Estimates for ideal, clean interfaces

Calculations on I4/mmm PbF4(001) on P63/mmc Sc2O2S(0001) with surrogate r2SCAN+rVV10 yield a work of separation of 0.86 J/m².
Calculations on P63mc BeO(10-10) on C2/m In2Si2O7(010) with surrogate r2SCAN+rVV10 yield a work of separation of 0.94 J/m².
With surrogate r2SCAN+rVV10, we obtain for HfIr$_3$ (110) (Pm$\bar{3}$m) grown on BeTe (110) (F$\bar{4}$3m) (remark: this method failed a lab check: work of separation) a work of separation of 2.7 J/m².
With surrogate r2SCAN+rVV10, we obtain for Cu$_2$GeS$_3$ (010) (Cc) grown on SrSe (100) (Fm$\bar{3}$m) a work of separation of 0.45 J/m².
Calculations on P4/mmm CoPt(101) on Cmcm VB(010) with surrogate r2SCAN+rVV10 yield a work of separation of 4.79 J/m².
With surrogate r2SCAN+rVV10, we obtain for FeNi$_3$ (111) (Pm$\bar{3}$m) grown on TiB (001) (Pnma) a work of separation of 4.41 J/m².
With surrogate r2SCAN+rVV10, we obtain for R-3m Bi4Se3(0001) on C2/c BeP2(110) (remark: this method failed a lab check: work of separation) a work of separation of 0.34 J/m².
Calculations on AgMg(110) on ZrSi(210) (FeB structure) with surrogate r2SCAN+rVV10 (remark: this method has passed no lab check, and failed one on pairs that react) yield a work of separation of 2.13 J/m².
Calculations on Mo$_3$Si (110) (Pm$\bar{3}$n) grown on SiO$_2$ (10$\bar{1}$1) (P3$_2$21) with surrogate r2SCAN+rVV10 (remark: this method failed a lab check: work of separation) yield a work of separation of 3.21 J/m².
Calculations on TaP (001) (I4$_1$md) grown on NiS (10$\bar{1}$1) (R3m) with surrogate r2SCAN+rVV10 yield a work of separation of 3.34 J/m².
Calculations on V$_3$Ge (111) (Pm$\bar{3}$n) grown on Mg (0001) (P6$_3$/mmc) with surrogate r2SCAN+rVV10 yield a work of separation of 2.32 J/m².
With surrogate r2SCAN+rVV10, we obtain for WS$_2$ (0001) (P6$_3$/mmc) grown on CaTiO$_3$ (010) (Pnma) a work of separation of 0.45 J/m².
Calculations on Fm-3m Na2S(111) on P63/m PrBr3(10-10) with surrogate r2SCAN+rVV10 yield a work of separation of 0.24 J/m².
With surrogate r2SCAN+rVV10, we obtain for Pt$_2$Ge (10$\bar{1}$0) (P$\bar{6}$2m) grown on Co (111) (Fm$\bar{3}$m) a work of separation of 3.64 J/m².
Calculations on TiGe$_2$ (010) (Fddd) grown on TiRe (111) (Pm$\bar{3}$m) with surrogate r2SCAN+rVV10 yield a work of separation of 4.5 J/m².
Calculations on I4/m CsAgO(110) on R-3m CuAlO2(01-12) with surrogate r2SCAN+rVV10 yield a work of separation of 0.46 J/m².
With surrogate r2SCAN+rVV10, we obtain for P21/m TaSe3(001) on P63/mmc NiAs(10-11) a work of separation of 1.09 J/m².
Calculations on YNi$_2$ (100) (Fd$\bar{3}$m) grown on Zr (10$\bar{1}$0) (P6$_3$/mmc) with surrogate r2SCAN+rVV10 yield a work of separation of 3.51 J/m².
Calculations on Au (100) (Fm$\bar{3}$m) grown on AlB$_2$ (10$\bar{1}$2) (P6/mmm) with surrogate r2SCAN+rVV10 yield a work of separation of 2.74 J/m².
Calculations on ZrSi (001) (Cmcm) grown on NdZn (110) (Pm$\bar{3}$m) with surrogate r2SCAN+rVV10 yield a work of separation of 2.48 J/m².
With surrogate r2SCAN+rVV10, we obtain for NiAl (110) (Pm$\bar{3}$m) grown on Nb$_5$B$_6$ (010) (Cmmm) a work of separation of 3.89 J/m².
Calculations on LaMg$_2$ (111) (Fd$\bar{3}$m) grown on Th (111) (Fm$\bar{3}$m) with surrogate r2SCAN+rVV10 yield a work of separation of 2.01 J/m².
With surrogate r2SCAN+rVV10, we obtain for YCu$_5$ (10$\bar{1}$0) (P6/mmm) grown on BaMg$_2$Sb$_2$ (0001) (P$\bar{3}$m1) (remark: this method failed a lab check: work of separation) a work of separation of 1.48 J/m².
With surrogate r2SCAN+rVV10, we obtain for AlTi$_4$N$_3$ (0001) (P6$_3$/mmc) grown on Ti$_3$O (0001) (P$\bar{3}$1c) a work of separation of 4.75 J/m².
Calculations on Ca$_3$V$_2$O$_8$ (201) (C2/m) grown on BaAl$_2$Te$_4$ (100) (P4/nbm) with surrogate r2SCAN+rVV10 yield a work of separation of 0.46 J/m².
With surrogate r2SCAN+rVV10, we obtain for Ti$_4$O$_5$ (100) (I4/m) grown on CaS (100) (Fm$\bar{3}$m) (remark: this method failed a lab check: work of separation) a work of separation of 0.99 J/m².
With surrogate r2SCAN+rVV10, we obtain for Ga (010) bonded to SiC (10$\bar{1}$0) (4H type) (remark: this method failed its lab check) a work of separation of 2.88 J/m².
Calculations on Nb$_3$Si$_2$ (100) (P4/mbm) grown on Ag$_2$BaSnS$_4$ (001) (I222) with surrogate r2SCAN+rVV10 (remark: this method failed a lab check: work of separation) yield a work of separation of 2.56 J/m².
Calculations on ScPd$_3$ (100) (Pm$\bar{3}$m) grown on TaN (10$\bar{1}$0) (P$\bar{6}$2m) with surrogate r2SCAN+rVV10 yield a work of separation of 3.7 J/m².
Calculations on Fm-3m Al(100) on I4/mcm Co2B(211) with surrogate r2SCAN+rVV10 yield a work of separation of 4.02 J/m².
Calculations on YB$_2$ (10$\bar{1}$0) (P6/mmm) grown on LaCu$_2$ (0001) (P6/mmm) with surrogate r2SCAN+rVV10 yield a work of separation of 4.07 J/m².
With surrogate r2SCAN+rVV10, we obtain for Pt (111) (Fm$\bar{3}$m) grown on RbCl (100) (Fm$\bar{3}$m) (remark: this method failed a lab check: work of separation) a work of separation of 0.53 J/m².